Estimates for ideal, clean interfaces

When P42/mnm MoO2(001) on P21/m NbSe3(001) is calculated with ML-estimated r2SCAN+rVV10, the work of separation W_sep is 1.1 J/m².
When NiSi₂ (111) on InS (010) is calculated with ML-estimated r2SCAN+rVV10 (remark: this method failed a lab check: work of separation), the work of separation W_sep is 1.2 J/m².
When Im-3m W(110) on Pm-3m TiRu(110) is calculated with ML-estimated r2SCAN+rVV10, the work of separation W_sep is 6.5 J/m².
We ran ML-estimated r2SCAN+rVV10 on Pm-3m LiTl(110) on R-3m PdCoO2(0001) and found that its work of separation W_sep is 3.4 J/m².
When Ti₃B₄ (001) on TbZn (110) is calculated with ML-estimated r2SCAN+rVV10, the work of separation W_sep is 2.7 J/m².
We ran ML-estimated r2SCAN+rVV10 on WC (101̄0) on ZrGe (110) and found that its work of separation W_sep is 2.9 J/m².
We ran ML-estimated r2SCAN+rVV10 on BaHfN₂ (001) on KErS₂ (101̄4) and found that its work of separation W_sep is 1 J/m².
We ran ML-estimated r2SCAN+rVV10 on TbHg (110) on InSb (110) (remark: this method failed a lab check: work of separation) and found that its work of separation W_sep is 1.5 J/m².